Estimates from a network trained on simulations for materials that may not exist:

Compound & Method & Remark & Volumetric mass density [g/cc] \\
\hline
glassy zinc silicon tungsten oxide (Zn0.61Si0.26W0.13O1.52) & ML-r2SCAN+rVV10 & a learned potential made the glass & 4.91 \\